S2GaRh3N4 in P-4m2
functional: ML-r²SCAN
interband part of Im ε(ω) at a photon energy of 1.5 eV: 15

CaGa4As3 in P4/mmm
functional: ML-r²SCAN
interband part of Im ε(ω) at a photon energy of 1.5 eV: 13

Sc5Al4Mn4 in I4/m
functional: ML-r²SCAN
interband part of Im ε(ω) at a photon energy of 1.5 eV: 25

Zn2Cu4Ni11RuS2 in P-4m2
functional: ML-r²SCAN
interband part of Im ε(ω) at a photon energy of 1.5 eV: 32